Estimates, from a fitted model

# ML-estimated band gap [electronvolts]; ML-estimated formation enthalpy [eV atom⁻¹]; ML-estimated volume per atom [Å³ per atom]; ML-estimated highest phonon frequency [meV]; ML-estimated Vickers hardness [GPa]
FeIrC2O2F6 3.20 -1.74 15.1 187 2.8
MnC2S1.6O0.4N2 4.20 -0.15 18.0 266 2.1
Al10 B12 Ba8 Se41 3.03 -1.07 25 88.8 3.1
Zn0.03Co0.97Sb2O6 1.93 -1.58 11.2 99.2 9
GdMg2BiS5 1.75 -1.45 22 43.7 2.4
Al1 Rb1 S6 Sn2 2.71 -0.95 26 57.9 2.1
Mo0.99Fe0.01S2 1.82 -0.98 17.6 57.0 5.6
Ba2 O6 Sc1 V1 2.54 -3.32 13.7 97.4 10
Ca2ZnSe3 2.86 -1.73 25 30.7 1.9
Br1 F1 Zn1 5.29 -1.85 19.9 50.4 1.2
Mn0.12TePb0.88 0.42 -0.37 32 7.73 0.51
Yb0.3Dy0.7FeO3 1.95 -2.84 11.4 82.9 11
Mn2 O4 Zr1 3.35 -2.77 12.0 83.4 7.2
Cs2TlBi0.22Sb0.78Br6 2.02 -1.29 40 22.0 0.58
Y2NiBa0.03Pd0.97O6 1.59 -2.48 11.4 79.0 11
K2Na6Ga8Si3Se22 2.81 -0.97 26 56.7 2.3
Ba2CuTe0.6Se0.4S6 1.72 -1.12 25 53.5 2.3
Ba1 Ho2 S4 2.84 -2.43 25 39.4 3.2
tetragonal Ag5 K1 Te3 [#136] 0.62 -0.33 26 21.4 0.58
monoclinic As1 Hg1 K1 S3 [#14] 2.29 -0.58 26 48.9 0.75
hexagonal Zn0.27Cd0.73S [#186] 2.67 -0.84 24 40.0 1.4
Mn0.96Co0.04S 2.83 -0.99 19.6 36.8 2.0
RbNbS3 1.15 -1.24 26 54.5 1.5
Cd1 Ga2 Mg3 S1 Se6 2.74 -1.11 25 46.3 2.5